Estimates, from a fitted model

Columns: ML-estimated band gap [electron volts]; ML-estimated thermal conductivity k [W/(m K)]; ML-estimated highest phonon frequency [cm⁻¹]
LaCd4B3O10 3.7, 2.14, 1274
CsCuSnSe3 1.2, 0.54, 248
Mg1.07Ga1.358B0.582O4 5.3, 5.3, 1125
CsAuBr2.85Cl0.15 1.5, 0.50, 244
SnH5CI2.22Br0.78N2 1.8, 1.06, 2874
Na5GdGeAs4 1.1, 1.22, 282
ZrPb0.75Mn0.25Se3 0.8, 0.91, 248
RbSbGeS4 2.4, 0.86, 424